* lanthanum tin sulfide (La5SnS5) (C2/m, #12): ML-r2SCAN+rVV10 formation enthalpy -2.2 eV/atom
* CuAu (101) on top of bixbyite-type Sc2O3 (110): ML-r2SCAN+rVV10 with HSE06 band edges Schottky barrier height for electrons 2.7 eV
* yttrium hafnium nitride (Y2HfN3) (R-3m, #166), (10-14) slab: ML-r²SCAN surface energy γ 1.3 J m-2
* Sm2GeO5 (Pnma, #62), (012) slab, from the bulk band edges: ML-HSE (remark: 4f levels left out) VBM depth below vacuum 7.3 eV
* BaBi2O6 (P-31m): ML-GW (G₀W₀@r2SCAN) estimated band gap 3.2 eV
* cesium chromium selenide (CsCr3Se3) (P63/m, #176), neutral point defect Va_Se, selenium chemical potential at its upper limit: ML-r2SCAN+rVV10 E_form 3.6 eV
* tin plutonium selenide (Sn2Pu3Se6) (P-31m, #162): ML-r2SCAN+rVV10 formation enthalpy -1.4 eV/atom
* intermetallic Li2Co12Ni7 (P3m1, #156): ML-r²SCAN plasma energy ħω_p 5.4 eV